Estimates for ideal, clean interfaces

| crystal | functional | remark | work of separation [J/m²] |
|---|---|---|---|
| hexagonal Si₃N₄(101̄0) covered by NaTl-type LiGa(111) | estimated r²SCAN+rVV10 | this method failed a lab check: work of separation | 2.3 |
| γ′-Cu₃Al(001) covered by monoclinic CuAl(101̄) | estimated r²SCAN+rVV10 | - | 3.3 |
| trigonal GaPO₄(101̄2) covered by orthorhombic Ba₂ZnAs₂(010) | estimated r²SCAN+rVV10 | - | 1.3 |
| orthorhombic BaH₂(001) covered by perovskite Ti₃AlC(100) | estimated r²SCAN+rVV10 | this method failed a lab check: work of separation | 1.4 |
| Fm-3m Pb(111) on Pnma IrSi(010) | estimated r²SCAN+rVV10 | - | 1.9 |
| CuPd(110)/BN(110) (zinc blende structure) stack | estimated r²SCAN+rVV10 | this method failed its lab check | 1.6 |
| hexagonal Pd₂Si(101̄0) covered by cubic Nb₃Pt(111) | estimated r²SCAN+rVV10 | - | 4.2 |
| Fm-3m Ba2MgWO6(110) on Fd-3m Co3O4(110) | estimated r²SCAN+rVV10 | - | 1.6 |
| hexagonal Hf(101̄0) covered by hexagonal YCu₅(101̄0) | estimated r²SCAN+rVV10 | - | 3.8 |
| fcc Pd(111) covered by orthorhombic Co₂Si(100) | estimated r²SCAN+rVV10 | - | 4.2 |
| monoclinic Ir₄Si₅(001) covered by bcc K(100) | estimated r²SCAN+rVV10 | - | 1.3 |
| hexagonal Nb₃S₄(112̄0) covered by hexagonal Pd₂Si(0001) | estimated r²SCAN+rVV10 | - | 1.3 |